compound & space group & theory & remark & highest zone-center phonon [cm-1] \\
\hline
Rb7LiHf22Te48 & P1 & ML-r²SCAN+rVV10 & without LO-TO splitting & 216 \\
RhLiNa₂H₄ & I4/mmm, no. 139 & ML-r²SCAN & without LO-TO splitting & 1890 \\
FeCaSrBaO₆ & F4̄3m, no. 216 & ML-r²SCAN+U & without LO-TO splitting & 701 \\
AgCs₂SbCl₆ & Fm3̄m, no. 225 & ML-r²SCAN+rVV10 & without LO-TO splitting & 269 \\
ErBeSe2I & C2/m & ML-r²SCAN+rVV10 & without LO-TO splitting & 567 \\
SnHfN₂ & R3̄m, no. 166 & ML-HSE & without LO-TO splitting & 601 \\
MnBaN₂ & P6₃/mmc, no. 194 & ML-r²SCAN & without LO-TO splitting & 705 \\
Al₃ZnY₃Ge₂ & P6̄2m, no. 189 & ML-r²SCAN & without LO-TO splitting & 313 \\
SrSe & Pm-3m & ML-r²SCAN+rVV10 & without LO-TO splitting & 105 \\
Dy₄CaBaO₈ & Pmc2₁, no. 26 & ML-PBE0 & without LO-TO splitting & 632 \\
Al₅As₃S₃ & Pmm2, no. 25 & ML-r²SCAN & without LO-TO splitting & 491 \\
NiBiP₃O₇ & Aem2, no. 39 & ML-r²SCAN+U & without LO-TO splitting & 1113 \\